formula & theory & remark & n-type barrier height [eV] \\
\hline
fcc Pb (100)/tetragonal CuGaS$_{2}$ (101) & ML-r2SCAN+rVV10 with HSE06 band edges & this method failed a lab check & 1.16 \\
Pm-3m AuZn(111) on Pmc21 AlGaN2(100) [wurtzite (11-20)] & ML-r2SCAN+rVV10 with HSE06 band edges & this method failed a lab check & 2.08 \\
rock-salt InTe (100)/trigonal Ge$_{2}$Sb$_{2}$Te$_{5}$ (0001) & ML-r2SCAN+rVV10 with HSE06 band edges & this method failed a lab check & 0.06 \\
bcc Mo (111)/tetragonal Ca$_{2}$ZnN$_{2}$ (001) & ML-r2SCAN+rVV10 with HSE06 band edges & this method failed a lab check & 0.45 \\
D022 NbGa$_{3}$ (112)/hexagonal WSe$_{2}$ (0001) & ML-r2SCAN+rVV10 with HSE06 band edges & this method failed a lab check & 0.49 \\
fcc Au (100)/cubic Sc$_{2}$O$_{3}$ (100) & ML-r2SCAN+rVV10 with HSE06 band edges & this method failed a lab check & 2.87 \\
tetragonal TaAs (001)/tetragonal ThOTe (001) & ML-r2SCAN+rVV10 with HSE06 band edges & this method failed a lab check & -0.17 \\
Pm-3m TbHg(110) on F-43m AlSb(111)B & ML-r2SCAN+rVV10 with HSE06 band edges & this method failed a lab check; 4f levels left out & 0.94 \\
fcc Pd (100)/hexagonal CaP (10-10) & ML-r2SCAN+rVV10 with HSE06 band edges & this method failed a lab check & 0.49 \\
cubic TiRu (100)/tetragonal Ba$_{2}$ZrO$_{4}$ (001) & ML-r2SCAN+rVV10 with HSE06 band edges & this method failed a lab check & 0.50 \\
trigonal Sb$_{2}$Te (0001)/cubic Mg$_{3}$NF$_{3}$ (100), lattice match 2 & ML-r2SCAN+rVV10 with HSE06 band edges & this method failed a lab check & 3.50 \\
orthorhombic Cu$_{3}$Ge (001)/rhombohedral SrZrN$_{2}$ (10-14) & ML-r2SCAN+rVV10 with HSE06 band edges & this method failed a lab check & -0.01 \\